Approximate values from a learned model for possibly hypothetical materials.

1. Sc5Ge2Bi2 in Cmce: ML-r²SCAN+rVV10 bulk modulus B 76 GPa
2. Cs2Nb3Ag3O4F12 in C2: ML-r²SCAN+rVV10 E_f -2.77 eV/atom